Estimates for ideal, clean interfaces

| Formula | Functional | Remark | Result |
|---|---|---|---|
| P63/mmc NbSe2(0001) on P42/mnm TaO2(100) | estimated r2SCAN+rVV10 | - | work of separation per unit area 0.5 J/m2 |
| Fm-3m ScSb(100) on P63/mmc Ti3Al(0001) | estimated r2SCAN+rVV10 | - | work of separation per unit area 2.44 J/m2 |
| P6/mmm MgB2(10-10) grown on R-3m BaNiF6(11-20) | estimated r2SCAN+rVV10 | this method failed a lab check: work of separation | work of separation per unit area 4.41 J/m2 |
| Pm-3m TbMg(110) grown on R-3m RbLaSe2(10-14) | estimated r2SCAN+rVV10 | this method failed a lab check: work of separation | work of separation per unit area 0.7 J/m2 |
| Cmcm YGe(111) on P63/mmc Mg(0001) | estimated r2SCAN+rVV10 | - | work of separation per unit area 1.27 J/m2 |
| Pm-3m YMg(100) grown on P4/mbm Nb3Si2(111) | estimated r2SCAN+rVV10 | - | work of separation per unit area 2.89 J/m2 |
| Pm-3m Sc3InN(111) grown on R-3m Ge4As2Te7(0001) | estimated r2SCAN+rVV10 | this method failed a lab check: work of separation | work of separation per unit area 1.59 J/m2 |
| Fd-3m LaRh2(111) grown on Pm-3m ZrIr3(100) | estimated r2SCAN+rVV10 | - | work of separation per unit area 3.79 J/m2 |
| P63/mmc Zr(10-11) grown on P63/mmc Hf(0001) | estimated r2SCAN+rVV10 | - | work of separation per unit area 3.57 J/m2 |
| P-6m2 MoP(0001) grown on P4/mmm MnPt(001) | estimated r2SCAN+rVV10 | - | work of separation per unit area 4.5 J/m2 |
| P4/mmm CoPt(100) on I-42d ZnGeP2(110) | estimated r2SCAN+rVV10 | this method failed a lab check: work of separation | work of separation per unit area 2.94 J/m2 |
| Pm-3m ZrIr3(111) on Pnnm FeSe2(001) | estimated r2SCAN+rVV10 | this method failed a lab check: work of separation | work of separation per unit area 2.86 J/m2 |
| Pm-3m MgPd(110) on P42/mnm RuO2(100) | estimated r2SCAN+rVV10 | - | work of separation per unit area 2.96 J/m2 |
| Fd-3m LiZn(111) grown on Pmmn Cu3Al(001) | estimated r2SCAN+rVV10 | - | work of separation per unit area 1.91 J/m2 |
| P-3m1 SrZn2As2(10-11) grown on P-3m1 CaMg2As2(10-11) | estimated r2SCAN+rVV10 | - | work of separation per unit area 1.27 J/m2 |
| P4/mmm TaRu(110) grown on Cmcm CrB(111) | estimated r2SCAN+rVV10 | - | work of separation per unit area 4.88 J/m2 |
| P42/mmc PtS(101) on I222 Ag2BaSnS4(001) | estimated r2SCAN+rVV10 | - | work of separation per unit area 0.89 J/m2 |
| Pm-3m MgPd(111) on F-43m AlSb(111)A | estimated r2SCAN+rVV10 | this method failed a lab check: work of separation | work of separation per unit area 2.48 J/m2 |
| R-3m B6P(01-12) grown on Pmc21 AlInN2(100) [wurtzite (11-20)] | estimated r2SCAN+rVV10 | - | work of separation per unit area 3.52 J/m2 |
| Pnma PtSi(011) on Pm-3m ThRh3(111) | estimated r2SCAN+rVV10 | - | work of separation per unit area 4 J/m2 |
| P4/mmm CoPt(100) on I-42d CuGaTe2(110) | estimated r2SCAN+rVV10 | this method failed a lab check: work of separation | work of separation per unit area 1.96 J/m2 |
| Pnma PdGe(011) on Imma BaAg2(011) | estimated r2SCAN+rVV10 | - | work of separation per unit area 1.75 J/m2 |
| P21/c Pd7Se2(001) grown on C2/m CoGe(110) | estimated r2SCAN+rVV10 | - | work of separation per unit area 2.77 J/m2 |
| P4/mmm TiAl(101) grown on P6222 TaGe2(10-11) | estimated r2SCAN+rVV10 | - | work of separation per unit area 3.1 J/m2 |
| P4/mmm CuAu(101) grown on I4/mmm La2BiO2(101) | estimated r2SCAN+rVV10 | - | work of separation per unit area 1.45 J/m2 |
| Pnma LaInO3(100) grown on Pnma LaLuO3(100) | estimated r2SCAN+rVV10 | - | work of separation per unit area 2.75 J/m2 |
| Fm-3m TiN(100) grown on P4/mmm NbIr(101) | estimated r2SCAN+rVV10 | - | work of separation per unit area 2.94 J/m2 |
| P-3m1 MgBe2N2(0001) grown on C2/m NiPS3(001) | estimated r2SCAN+rVV10 | - | work of separation per unit area 0.45 J/m2 |
| Al3Sc(111)/LiCl(001) (rock salt structure) | estimated r2SCAN+rVV10 | this method failed a lab check: a work of adhesion's change between two substrates | interface separation energy 0.33 J/m2 |
| P63/mmc Re(0001) grown on I4/mcm Zr2Si(211) | estimated r2SCAN+rVV10 | - | work of separation per unit area 4.27 J/m2 |
| Cmcm Al2TiO5(011) grown on Pnma Ca2GeO4(100) | estimated r2SCAN+rVV10 | - | work of separation per unit area 0.91 J/m2 |
| Cmcm ZrTe5(010) on C2/c LaNbO4(22-1) | estimated r2SCAN+rVV10 | this method failed a lab check: work of separation | work of separation per unit area 0.36 J/m2 |